Estimated by a model fitted to DFT

InP [F-43m], diffusing Au interstitials in the -1 charge state, zinc-blende; ML-estimated r2SCAN; migration enthalpy: 0.71 eV